Surrogate-model predictions

At the surrogate HSE06 level, a Li_i interstitial next to interstitial nitrogen in diamond-cubic Ge (Fd-3m) shows a complex binding energy for total charge +1 of 0.59 eV. At the ML-HSE06 level, a complex of C replacing a N atom and interstitial F in wurtzite GaN (remark: shallow levels aren't counted) shows a position of the +4/+2 level above the VBM of 0.36 eV. At the ML-HSE06 level, a single Y atom replacing Hf immediately neighbouring B on the Hf sublattice in monoclinic HfO2 (P21/c) shows a binding energy evaluated at mid-gap of 0.28 eV. At the ML-estimated HSE06 level, Ga substituting for O immediately neighbouring a vacancy left by a missing In atom in bixbyite In2O3 shows a binding energy with pair and constituents neutral of 5.79 eV. At the estimated HSE06 level, substitutional Cl on the As site next to Be substituting for Al in zinc-blende AlAs shows a binding energy in the neutral charge state of 2.28 eV. At the surrogate HSE06 level, Ge migration by the interstitial mechanism in InP (F-43m) (zinc-blende, charge 0) shows a hopping barrier for long-range diffusion of 0.83 eV. According to surrogate HSE06, interstitial Cu next to interstitial K in α-quartz SiO2 (P3221) has a binding energy (attraction positive) for Cu_i(+2) + K_i(+1) → Cu_i–K_i(+3) of -1.35 eV. At the ML-estimated HSE06 level, Fe on Zr's site next to interstitial H in baddeleyite (ZrO2) shows a charge-neutral pair binding energy of 4.3 eV. According to ML-estimated HSE06, F on O's site next to Ga on O's site in zircon, ZrSiO4 has a binding energy evaluated at the valence band's top of -1.25 eV. According to ML-DFT-HSE06, vanadium in an interstitial position complexed with a Zn vacancy defect in cubic zinc sulphide (remark: shallow levels aren't counted) has an acceptor ionization energy (0/-) of 2.4 eV. At the surrogate HSE06 level, the Mg_Ga substitutional defect adjacent to Cu on the Ga sublattice in zinc-blende GaAs shows a binding energy (Fermi level at the valence band's top) of 0.16 eV. According to surrogate HSE06, the first-neighbour pair formed by Mn on the Mg sublattice and N on the O sublattice in MgO (Fm-3m) has a E_B (neutral) of 1.52 eV. At the estimated HSE06 level, a complex of C replacing a Si atom and a Zr atom occupying a Si site in orthorhombic Si2N2O shows a binding energy (positive if they attract) (Fermi level at mid-gap) of 0.62 eV. At the ML-estimated HSE06 level, one C atom in place of a host O atom and the Ge-on-Ga substitution on neighbouring sites in β-Ga2O3 shows a binding energy with the Fermi level at the host's own trapped hole's level of -1.34 eV. At the estimated HSE06 level, bismuth migration by the vacancy mechanism in SiC (F-43m) (3C, on C's site, paired with a vacancy of C, charge +1) shows a migration enthalpy of 6.78 eV. According to estimated HSE06, a H atom at an interstitial site beside Sc on the Hf site in HfSiO4 (I41/amd) has an energy gain upon Sc_Hf(-1) + H_i(-1) → Sc_Hf–H_i(-2) of -0.36 eV. According to ML-HSE06, a nearest-neighbor pair of a missing Ca atom and O replacing a F atom in α-CaF2 (remark: shallow levels aren't counted) has a transition level for +1/0 relative to the VBM of 1.76 eV. According to ML-estimated r2SCAN, the -1 state of La_Ga with a neighbouring V_Ga in zinc-blende GaSb has a migration barrier of 1.96 eV. According to estimated HSE06, a complex of beryllium substituting for boron and chlorine replacing a nitrogen atom in bulk hexagonal BN has a binding energy when E_F lies at the conduction band's bottom of 0.91 eV. At the ML-predicted HSE06 level, one W atom in place of a host Zr atom adjacent to Al at a site normally held by Zr in HfZrO4 (Pc) (an ordered alloy) shows a binding energy at E_F = the host's own trapped hole's level of 0.17 eV. According to ML-predicted HSE06, Sb on Cu's site next to Zn on Cu's site in cuprite Cu2O has a neutral complex dissociation energy of 0.27 eV. According to estimated HSE06, a beryllium atom occupying a molybdenum site paired with selenium in place of one sulfur atom in 2H-MoS2 (P63/mmc) has a binding energy (positive if they attract) (Be_Mo(-3) + Se_S(0) → Be_Mo–Se_S(-3)) of 0.07 eV. According to surrogate HSE06, W substituting for In beside Ta in place of one Zn atom in InGaZnO4 (P2/m) (an ordered alloy) (remark: shallow levels aren't counted) has a depth of the +5/+4 level below the CBM of 1.27 eV. At the ML-HSE06 level, O on Zn's site next to interstitial Zn in wurtzite ZnO shows a neutral binding energy of 4.95 eV. At the ML-HSE06 level, the Ga_Si-Pd_Si complex in diamond cubic Si shows a binding energy (positive if they attract) (Ga_Si(-1) + Pd_Si(0) → Ga_Si–Pd_Si(-1)) of 0.38 eV. According to estimated HSE06, a complex of a vacancy left by a missing Be atom and Mo occupying one Be site at nearest-neighbour separation in wurtzite BeO (P63mc) has a charge-conserving binding energy for Mo_Be(+2) + v_Be(-2) → Mo_Be–v_Be(0) of 3.02 eV. At the ML-predicted HSE06 level, a complex of selenium substituting for oxygen and tellurium in place of one oxygen atom in bixbyite Sc2O3 (remark: shallow levels aren't counted) shows a transition level above valence band (+2/0) of 2.25 eV. At the ML-HSE06 level, the nearest-neighbour pair of the Au_Ge substitutional defect and the Li_Si substitutional defect in zinc-blende SiGe (an ordered alloy) shows a binding energy (positive if they attract) (Au_Ge(0) + Li_Si(0) → Au_Ge–Li_Si(0)) of 1.57 eV. According to ML-estimated HSE06, the Mn_Al-Mn_Al pair in wurtzite AlN has a Fermi-level-dependent binding energy at the conduction band's bottom of -0.32 eV. At the ML-predicted HSE06 level, a complex of sodium on the aluminum site and a Zr_Al substitution in theta-Al2O3 (C2/m) shows a neutral complex dissociation energy of 4.97 eV. According to surrogate HSE06, a single Y atom replacing Ga next to Se substituting for P in zinc-blende GaP has a binding energy in the neutral charge state of 0.13 eV. At the estimated HSE level, a vacancy of Si next to interstitial vanadium (V, which isn't a vacancy) in β-Si3N4 (P63/m) shows a binding energy (positive if they attract) (v_Si(-4) + vanadium_i(+1) → v_Si–vanadium_i(-3)) of 5.25 eV.